Neural-network predictions for real and hypothetical materials

Sn₃Rh₅ (C2/m) by ML-DFT (r2SCAN) → shear modulus 61 GPa
Ir₂RhNi₂ (C2/m) by ML-r2SCAN+rVV10 → shear modulus 150 GPa
Co₂C₇N (Immm) by ML-DFT (r2SCAN) → shear modulus 99 GPa
ordered Ba₀.₇₅Sr₀.₀₆₂₅Ca₀.₁₈₇₅ (P4/mmm) by ML-DFT (r2SCAN) → shear modulus 6.0 GPa